formula	space group	method	estimated E_gap [eV]
CrNb3S6	#182	ML-DFT-HSE06	0.00